The reference value for the ML-estimated hardness of Ti0.86Hf0.14C is 2100 HV.